Surrogate-model predictions

Te at an O site next to a Zn_Ga substitution in monoclinic Ga2O3 was studied in surrogate HSE06, where its complex binding energy, Te_O(+2) + Zn_Ga(-1) → Te_O–Zn_Ga(+1) equals 1.4 eV. Within estimated HSE06, the Zn_Zr substitutional defect and one Y atom in place of a host Zr atom side by side in monoclinic ZrO2 (P21/c) is found to have a binding energy, neutral complex from neutral partners of 1.1 eV. Within estimated HSE06, the K interstitial adjacent to interstitial C in diamond cubic Si (Fd-3m) is found to have an energy released by the reaction C_i(-1) + K_i(+1) → C_i–K_i(0) of 1.1 eV. Within surrogate HSE06, a complex of substitutional Al on the Ga sublattice and a La atom occupying a Ga site in zinc-blende GaAs (F-43m) is found to have an equilibrium binding energy at the valence band's top of 0.05 eV.